All results below come from a machine-learned surrogate that estimates what the named method would give; none is a calculation or measurement. Some random noise has been added.

For the B-on-Ge substitution at the interface that Ge(110) forms with Li (remark: an idealized interface), the interface segregation energy expected from ML-predicted r2SCAN is -0.9 eV.
According to ML-predicted HSE06, the defect-pair binding energy for an extra Cu atom between lattice sites as a nearest neighbour of one B atom in place of a host Cu atom in cuprite Cu2O (remark: all defects neutral) equals 1.2 eV.
Going by ML-predicted HSE06, the pair stabilization energy (energy saved by combining two neutral defects into a neutral complex) for the nearest-neighbour pair of the Ba-on-Si substitution and one Cd atom in place of a host Ge atom in SiGe (F-43m) should be about 1.9 eV.
According to ML-predicted HSE06, the pair binding energy (energy of the isolated neutral defects minus that of the neutral pair) for the first-neighbour pair formed by Hf at an interstitial site and a single As atom replacing O in fluorite CeO2 equals 1.5 eV.
Turning to one W atom in an interstitial position immediately neighbouring C substituting for Si in SiGe (F-43m), the ML-predicted HSE06 neutral complex binding energy amounts to 0.8 eV.
As for N-ended tungsten carbide-type TaN(10-12) covered first with Cl at a coverage of 1.83 ML and then with Bi(0001) (remark: not checked against measurements), the interfacial work of separation with ML-predicted r2SCAN comes out at 0.72 J/m².
Evaluating the defect-defect binding energy for Nb on the Ge sublattice as a nearest neighbour of H on the Si sublattice in SiGe (F-43m) (remark: all defects neutral) with ML-predicted HSE06 gives 2.53 eV.
The value we adopt for the ML-predicted HSE06 trapping energy (energy released when the neutral cluster binds one more neutral interstitial) of Si (Fd-3m) containing the Ti_i defect attached to the dopant-decorated vacancy Sb4V is about 1.0 eV.
Evaluating the work of adhesion (energy per area to part the interface into relaxed surfaces, leaving the impurity where the energy is lower) for the W(110)/rock salt-type TaN(001) boundary decorated with 1.0e15 Mn atoms per square centimetre (remark: this method has passed no lab check, and failed one on pairs that react) with ML-predicted r2SCAN+rVV10 gives 4.5 J/m2.
Here the bulk-to-interface segregation energy for Sb at a site normally held by Si at the interface of Si(110) with an overlayer of PtGe2 (remark: an idealized interface) is given by ML-predicted r2SCAN as about -0.7 eV.
Method: ML-predicted r2SCAN; property: solute segregation energy (energy with the dopant at its preferred interface site less that with it in the semiconductor); structure: Al substituting for Si where CuTe (relaxed from COD 1526237) meets Si(001) (remark: an idealized interface); value: about -1.61 eV.
Our ML-predicted HSE06 estimate of the binding energy of the added interstitial for an extra O atom between lattice sites added to a single Mg4V defect in silicon (remark: all defects neutral) is about 4.1 eV.
In ML-predicted r2SCAN, the impurity-modified work of separation associated with the Cu(111)-on-rhombohedral trifluoride-type AlF3(01-12) interface carrying N at a coverage of 0.38 ML (remark: not checked against measurements) is 0.4 J/m2.
In the case of an interstitial N atom next to one In atom in place of a host Si atom in hafnon, HfSiO4, the neutral-pair binding energy from ML-predicted HSE06 is 1.98 eV.
We report the ML-predicted r2SCAN energy of segregation (dopant at the optimal interface site minus dopant in the semiconductor) for P on the Ge sublattice at the Ge(110) face beneath a layer of TiSi (FeB type) (remark: an idealized interface) as -2.2 eV.
As for La on the Si sublattice adjacent to Na substituting for Si in SiGe, ordered as zinc blende (the real alloy is random), the binding energy (cost of moving the two defects far apart, all species neutral) with ML-predicted HSE06 comes out at 2.2 eV.
ML-predicted r2SCAN predicts the work of separation after relaxation for a layer of Cd(0001) on a substrate of ZrO2(101) (tetragonal zirconia structure) with 4.4 Mn atoms per square nanometre sandwiched between them (remark: not checked against measurements) to be about 0.67 J/m2.
The incremental interstitial binding energy that ML-predicted HSE06 assigns to a single Nb interstitial bound to the dopant-decorated vacancy Ga3V in Ge (Fd-3m) (remark: all defects neutral) is 2.7 eV.
